Estimated by a model fitted to DFT

## YScO3 (001)/LaScO3 (001) interface
estimated r2SCAN+rVV10 results
work of separation W_sep: 3.51 J m⁻²

## PtSi (100)/Pt2Te3 (0001) interface
estimated r2SCAN+rVV10 results
work of separation W_sep: 0.91 J m⁻²

## interface between Cu3Au (111) and Ti-ended Ti2SnC (0001)
estimated r2SCAN+rVV10 results
remark: this method has passed no lab check, and failed one on pairs that react
work of separation W_sep: 4.14 J m⁻²

## interface between Pt (001) and W-ended W2B (001)
estimated r2SCAN+rVV10 results
remark: this method has passed no lab check, and failed one on pairs that react
work of separation W_sep: 6.7 J m⁻²

## Li2Te (111)/Cu2HgGeS4 (001) interface
estimated r2SCAN+rVV10 results
work of separation W_sep: 0.47 J m⁻²

## Pd7Se4 (110)/Zr (10-10) interface
estimated r2SCAN+rVV10 results
work of separation W_sep: 4.21 J m⁻²

## Pt3Ge (211)/Cu2GeTe3 (121) interface
estimated r2SCAN+rVV10 results
work of separation W_sep: 1.7 J m⁻²

## Pd13Te3 (100)/TbAs (100) interface
estimated r2SCAN+rVV10 results
work of separation W_sep: 2.09 J m⁻²

## PtCoO2 (0001)/YB4 (001) interface
estimated r2SCAN+rVV10 results
work of separation W_sep: 4.85 J m⁻²

## TaAs2 (20-1)/Ni3P (110) interface
estimated r2SCAN+rVV10 results
work of separation W_sep: 2.07 J m⁻²

## SrV2O6 (001)/cubic CdSe (110) interface
estimated r2SCAN+rVV10 results
work of separation W_sep: 0.28 J m⁻²

## Pm-3m NbIr3(111) on R-3c Al2O3(0001)
estimated r2SCAN+rVV10 results
remark: this method failed a lab check: work of separation
work of separation W_sep: 2.09 J m⁻²